{"compound": "Eu1 Nb2 O6", "space_group": "P4/mmm, no. 123", "method": "ML-DFT (r2SCAN)", "modulus of rigidity (G) [GPa]": 91}
{"compound": "Ag1 Ca1 H2 In1", "space_group": "R3m, no. 160", "method": "ML-DFT (r2SCAN)", "Drude plasma energy ħΩ_p [eV]": 4.25}
{"compound": "Zn2Co3Mo5O20", "space_group": "C2", "method": "ML-hybrid DFT (HSE06)", "optical permittivity ε_opt": 3.95}
{"compound": "As1 Sb4 Te2", "space_group": "P3̄m1, no. 164", "method": "ML-r2SCAN+D4", "heat of formation [eV atom⁻¹]": -0.03}
{"compound": "rhombohedral barium carbodiimide(101̄0)", "system": "from the bulk band edges", "method": "ML-DFT (r2SCAN)", "valence band maximum below the vacuum level [eV]": 4.20}
{"compound": "metallic silver (Ag)", "system": "dilute Pt solute", "method": "ML-DFT (r2SCAN)", "solution energy E_sol (elemental solute reference) [eV]": -0.01}
{"compound": "Al2 As3 In1", "space_group": "Cc, no. 9", "system": "Al and In on each other's sites, charge: 0", "method": "ML-r2SCAN+rVV10", "formation energy of a pair of neighbouring anti-site defects [eV]": 0.01}
{"compound": "magnesium orthosilicate (010) [Pnma]/strontium pyroniobate (010) [Cmc2₁] interface", "method": "ML-r2SCAN+rVV10", "remark": "this method failed a lab check", "work of separation [J/m²]": 1.16}
{"compound": "CdS/CdSe on InAs(001)", "method": "ML-HSE06 with spin–orbit coupling", "remark": "this method failed a lab check", "CBO (CdSe relative to CdS) [eV]": -0.14}
{"compound": "Ba1 O8 P2 V1", "space_group": "C2/m, no. 12", "system": "neutral oxygen vacancy, oxygen chemical potential at its upper limit", "method": "ML-r2SCAN+U", "ΔEf [eV]": 3.40}
{"compound": "Ba2 O4 Zr1", "space_group": "I4/mmm, no. 139", "method": "ML-DD-r2SCANH with spin-orbit coupling", "predicted band gap [eV]": 5.62}
{"compound": "Te₀.₆₇Zr₀.₂₄Ga₀.₀₉ glass", "method": "ML-r2SCAN+rVV10", "remark": "a learned potential made the glass", "mass density (ρ) [g/cm3]": 5.46}
{"compound": "β-Al₁.₅In₀.₂₅Ga₀.₂₅O₃/β-AlGaO₃ heterojunction, strained to β-Al₀.₇₅Ga₁.₂₅O₃ (010)", "method": "an ML model of a dielectric-dependent hybrid with spin–orbit coupling", "remark": "this method failed a lab check", "CBO (β-AlGaO₃ relative to β-Al₁.₅In₀.₂₅Ga₀.₂₅O₃) [eV]": 0.17}
{"compound": "tellurium (101̄0) [P3₁21]/tin dioxide (100) [P4₂/mnm] interface", "method": "ML-r2SCAN+rVV10", "remark": "this method failed a lab check", "work of separation [J/m²]": 0.34}
{"compound": "glassy Mo₀.₆₂Si₀.₂₅B₀.₁₃", "method": "ML-DFT (r2SCAN)", "remark": "a learned potential made the glass", "mass density (ρ) [g/cm3]": 8.11}
{"compound": "Al4 C1 K1 Sc1 Se5 Te1", "space_group": "Cm, no. 8", "method": "ML-DFT (r2SCAN)", "heat of formation [eV atom⁻¹]": -1.08}